These calculated values have been blurred a little, so none is exact.

In the case of migration of the Ni interstitial in MgO (Fm3̄m, rock-salt, q = 0), the three-dimensional migration energy from approximate DFT (r2SCAN) is about 0.8 eV.
In approximate hybrid DFT (HSE06), the energy barrier for migration along [0 0 1] associated with migration of the Mn interstitial in Si₃N₄ (P6₃/m, β-phase, q = +2, unpaired electrons: 5) is 0.3 eV.
The entry for migration of the Cl interstitial in In₂O₃ (Ia3̄, bixbyite, q = -1) records the approximate DFT (r2SCAN) three-dimensional migration energy as 1.9 eV.
For Na migration by the interstitial mechanism in YOF (R-3m, rhombohedral, charge +1), the migration barrier within the (0 0 1) plane expected from approximate DFT (r2SCAN) is about 3.6 eV.
For a system consisting of migration of the F interstitial in Al₂O₃ (C2/m, θ-phase, q = -1), the approximate DFT (r2SCAN) energy barrier for migration along [0 1 0] is about 0.60 eV.
The table lists the approximate DFT (r2SCAN) energy barrier for migration along [1 2 1̄] for migration of the Ga interstitial in AlLaO₃ (R3̄c, rhombohedral, q = +3) as 0.86 eV.
The three-dimensional migration energy that approximate hybrid DFT (HSE06) assigns to Ti migration by the interstitial mechanism in BAs (F-43m, zinc-blende, charge 0, unpaired electrons: 2) is about 3.17 eV.
The approximate hybrid DFT (HSE06) prediction for the migration barrier within the (0 0 1) plane of migration of the B interstitial in AlLaO₃ (R3̄c, rhombohedral, q = +3) is about 1.58 eV.
For the three-dimensional migration energy of Sc migration by the vacancy mechanism in ZnTe (F-43m, zinc-blende, on Zn's site, paired with a vacancy of Zn, charge -1), approximate DFT (r2SCAN) yields about 1.5 eV.
Result for migration of the Sb interstitial in TiSrO₃ (I4/mcm, tetragonal, q = +3) (remark: At the highest saddle the closed shell isn't the lowest electronic state), approximate DFT (r2SCAN) level, three-dimensional migration energy: 2.18 eV.
Evaluating the three-dimensional migration energy for migration of the Na interstitial in ZnS (F4̄3m, zinc-blende, q = +1) with approximate DFT (r2SCAN) gives 1.03 eV.
